| Crystal | Symmetry | System | Method | Remark | Acceptor level (0/-) above E<sub>v</sub> [eV] |
|---|---|---|---|---|---|
| Ca3Zn3Te2O12 | Ia-3d | Li on Zn's site | ML-r2SCAN with HSE06 band edges | further charges may be stable | 1.16 |